{"formula": "YNi–AlSb (001) interface", "xc": "ML-r²SCAN", "specific interface energy γi [J/m^2]": -0.55}
{"formula": "LaNi3–H-terminated diamond (110) interface", "xc": "ML-r2SCAN with HSE06 band edges", "remark": "this method failed a lab check", "n-SBH [eV]": 3.80}
{"formula": "RbHf2Zr2Nb4N8", "sg": "Fmm2, no. 42", "xc": "ML-r²SCAN", "bare plasma frequency ωpl [eV]": 3.58}
{"formula": "Sb (01-12) contact to ML HfS2", "xc": "ML-r2SCAN+rVV10", "Wad (unrelaxed) [J/m^2]": 0.34}
{"formula": "Ba2BeGe2O7", "sg": "P-421m, no. 113", "xc": "ML-r²SCAN", "remark": "without LO-TO splitting", "highest Γ-point phonon frequency [cm-1]": 888}
{"formula": "La3IrGe2(001) surface", "sg": "Pnma, no. 62", "xc": "an ML model of the study of adsorption in HSE06 (starting from r2SCAN's structures)", "Ead of S using HSE06 [eV]": -2.90}
{"formula": "C15H9NO4", "sg": "P-1, no. 2", "case": "thallium at the hydrogen position", "xc": "ML-DD-RSH-CAM", "remark": "further charges may be stable", "(0/-1) acceptor level above the valence band [eV]": 3.10}
{"formula": "MgGa2CrO6", "sg": "P1, no. 1", "xc": "ML-r2SCAN+U", "mh* [m0]": 4.5}
{"formula": "Rb3NaZn2H8", "sg": "P-3m1, no. 164", "xc": "ML-r²SCAN", "mh* [m0]": 1.85}
{"formula": "ordered Ge0.5Si0.5O2", "sg": "P3121, no. 152", "case": "nitrogen at the oxygen position, at the allowed chemical potentials that minimize its formation energy", "xc": "ML-r2SCAN with HSE06 band edges", "remark": "further charges may be stable", "midgap formation energy [eV]": 3.19}
{"formula": "β-Al1.25In0.5Ga0.25O3/β-Al0.5In0.25Ga1.25O3 interface, pseudomorphic on β-Al0.5In0.25Ga1.25O3(001)", "xc": "an ML model of a dielectric-dependent hybrid with spin–orbit coupling", "remark": "this method failed a lab check", "conduction band offset (β-Al0.5In0.25Ga1.25O3 relative to β-Al1.25In0.5Ga0.25O3) [eV]": -0.25}
{"formula": "TlVO2(IO3)2", "sg": "I-4m2, no. 119", "xc": "ML-r²SCAN", "formation energy from the elements [eV per atom]": -1.01}
{"formula": "Ca4SiS2", "sg": "Cmcm", "xc": "ML-r²SCAN", "bare plasma frequency ωpl [eV]": 1.03}
{"formula": "Sr2HfO4", "sg": "I4/mmm", "case": "neutral O vacancy, O-rich", "xc": "ML-PBE0", "ΔEf [eV]": 6.54}
{"formula": "MgS0.5625Se0.4375/In0.1875Al0.5Ga0.3125As0.3125Sb0.6875 interface, pseudomorphic on GaAs(110)", "xc": "ML-HSE06 with spin–orbit coupling", "remark": "this method failed a lab check", "valence band offset (MgS0.5625Se0.4375 relative to In0.1875Al0.5Ga0.3125As0.3125Sb0.6875) [eV]": -2.49}
{"formula": "amorphous Al0.83Hf0.17O1.585", "xc": "ML-r2SCAN+rVV10", "remark": "a learned potential made the glass", "mass density [g/cm^3]": 4.59}
{"formula": "Cd (0001) contact to ML Bi2Te3", "xc": "ML-r2SCAN+rVV10", "Wad (unrelaxed) [J/m^2]": 0.47}
{"formula": "monolayer BiOI on 1T-TaSe2", "xc": "ML-r2SCAN+rVV10", "Wad (unrelaxed) [J/m^2]": 0.24}
{"formula": "Ni2MgSi2O7", "sg": "P-1, no. 2", "xc": "ML-HSE", "electronic dielectric constant": 3.05}
{"formula": "a-Lu0.6Sr0.4O0.79N0.34/ML MoSe2 insulator-semiconductor interface", "xc": "ML-r2SCAN with hybrid band edges", "remark": "a learned potential made the glass; this method failed a lab check", "conduction band offset (Lu0.6Sr0.4O0.79N0.34 relative to MoSe2) [eV]": 2.11}
{"formula": "amorphous Te0.79Ba0.21O1.79", "xc": "ML-r2SCAN+rVV10", "remark": "a learned potential made the glass", "Young's modulus (Y) [GPa]": 36.4}
{"formula": "BaGaAlTe4", "sg": "P4/nbm, no. 125", "case": "potassium at the barium position", "xc": "ML-r2SCAN+rVV10 with HSE06 band edges", "remark": "further charges may be stable", "(0/-1) acceptor level above the valence band [eV]": 0.08}
{"formula": "cubic SnF3 (110) on tetragonal ZnP2 (001)", "xc": "ML-r2SCAN+rVV10 with HSE06 band edges", "valence band offset (SnF3 relative to ZnP2) [eV]": -1.87}
{"formula": "amorphous Si41B29Al20P10 oxide", "xc": "ML-r2SCAN+rVV10", "remark": "a learned potential made the glass", "Young's modulus (Y) [GPa]": 55}